# ML estimates for real and hypothetical materials (not calculations)

Within ML-r2SCAN+rVV10, amorphous Zn52Si42Y6 oxynitride with 42% N (remark: a learned potential made the glass) is found to have an energy of formation from the elements of -1.72 eV atom⁻¹.